Task: estimate the ML-r2SCAN result for Hf4RhGa12 [No. 229].
Answer: bare intraband plasma frequency ħω_p 3.50 eV

Task: estimate the ML-r2SCAN result for ordered In0.2Ga0.4Al0.4 [No. 12].
Answer: bare intraband plasma frequency ħω_p 6.59 eV

Task: estimate the ML-r2SCAN result for Sr2Mg3Sb [No. 25].
Answer: bare intraband plasma frequency ħω_p 3.24 eV

Task: estimate the ML-r2SCAN result for Mg3HfNi4 [No. 123].
Answer: bare intraband plasma frequency ħω_p 4.79 eV

Q: What does ML-r2SCAN give for HfTa5Zn4Fe9 [No. 12]?
A: The bare intraband plasma frequency ħω_p is 2.28 eV.

Q: What does ML-r2SCAN give for BaMg3Au4 [P4/mmm]?
A: The bare intraband plasma frequency ħω_p is 5.40 eV.

Task: estimate the ML-r²SCAN+rVV10 result for AlCr4Te8 [No. 216].
Answer: bare intraband plasma frequency ħω_p 1.46 eV

Task: estimate the ML-r2SCAN result for La10Sn4O3 [I4/mmm].
Answer: bare intraband plasma frequency ħω_p 3.14 eV